Estimates, from a fitted model

For each compound: ML-estimated longitudinal speed of sound [mm/μs]; ML-estimated formation enthalpy [eV/atom]
Mg₁.₈Pt₀.₂Si₀.₃₉Sn₀.₆Bi₀.₀₁ 4.92 -0.35
SrBe2Sb2 4.49 -0.46
CrSnTe3 2.83 -0.31
F4̄3m InSb₀.₉₉Bi₀.₀₁ 3.64 -0.15
MgNi₂As₂ 4.87 -0.43
KCl0.04Br0.96 3.09 -2.05
BaYBi₂S₆ 3.78 -1.28
GeCd₂H₂O₅ 4.49 -1.47
La4Cu12As6O9 4.46 -1.39
Ba₀.₉₂Ni₄Sb₅.₉Sn₆.₁ 4.32 -0.32
Cr₂CoO₆ 5.1 -1.69
ScAgS2 4.83 -1.43
Ba0.92Ni4Sn7.88Sb4.12 4.17 -0.33
Ti₂AlC₀.₇₇N₀.₂₃ 8.6 -0.83
Te8Pt7 3.11 -0.29
P63/mmc Ba2BeSb2 3.44 -0.88
Ag₂S₀.₉₃Se₀.₀₇ 3.04 -0.12
CaMgP₂Sr 5.8 -1.22
Sc₁₀InSnSe₁₅ 4.54 -1.72
CaCd(GeO₃)₂ 5.7 -2.21
ZnCdSi₂As₄ 4.94 -0.23
Co₃As 5.3 -0.14
Be₂Sb₀.₀₁Si₀.₇₉Sn₀.₁₉Ge₀.₀₁ 8.9 -0.03
molybdenum monocarbide (MoC) (P6̄m2) 8.9 -0.21